Machine-learning estimates for materials that may not exist:

Q: What does ML-r²SCAN+rVV10 and r²SCAN give for ZnIn2Te3S (P1)?
A: The ν of the strongest IR band is 277 1/cm.

Task: estimate the ML-r²SCAN and HSE06 result for CdZn2F6 (P42/mnm).
Answer: ν of the strongest IR band 360 1/cm

Q: What does ML-r²SCAN+rVV10 and r²SCAN give for Ag$_{2}$MgI$_{4}$ (Pmn2$_{1}$, No. 31)?
A: The ν of the strongest IR band is 261 1/cm.

Task: estimate the ML-r²SCAN+U and HSE06 result for SrNi$_{2}$V$_{2}$Se$_{8}$ (P2$_{1}$, No. 4).
Answer: ν of the strongest IR band 317 1/cm